magnesium fluoride in Fm-3m, Mg vacancy (V_Mg)
functional: ML-r2SCAN with HSE06 band edges
remark: further charges may be stable
donor level (+/0) above E_v: 1.16 eV

KGe3AsP2 in Pnma
functional: ML-r2SCAN+rVV10, without spin-orbit coupling, averaged at 300 K, over all directions
average hole effective mass: 0.79 mₑ

magnesium orthovanadate in Cmce, neutral O vacancy (Vac_O), O-rich growth conditions
functional: ML-DFT-r2SCAN
defect formation energy: 5.54 eV

Gd2KONI2 in Cmme
functional: ML-r2SCAN+rVV10
estimated bandgap: 2.34 eV

ZnBe7Ca4As8 in P21/m
functional: ML-DFT-r2SCAN
electron band mass: 0.44 mₑ

Pa-3 PtAs2(110) on Pna21 BiInO3(110)
functional: ML-r2SCAN+rVV10 with HSE06 band edges
valence band offset E_v(PtAs2) − E_v(BiInO3): 1.69 eV

SnAg3 in Imm2
functional: ML-DFT-r2SCAN
intrinsic resistivity at 300 K: 8.7 μΩ cm

Rh2HfPt in P4/mmm
functional: ML-DFT-r2SCAN
Drude plasma energy ħΩ_p: 5.69 eV

C12H10AgP3O5 in C2
functional: ML-r2SCAN+rVV10
electron band mass: 4.6 mₑ

CaBeSi2N4 in I-4
functional: ML-DD-r2SCANH with spin-orbit coupling
estimated bandgap: 5.43 eV

cubic LuNiSb (110)/orthorhombic antimony trisulfide (101)
functional: ML-r2SCAN+rVV10
remark: this method failed a lab check
work of separation: 1.51 J m-2

UCoSr2O6 in Cm
functional: ML-r2SCAN+U
estimated bandgap: 1.76 eV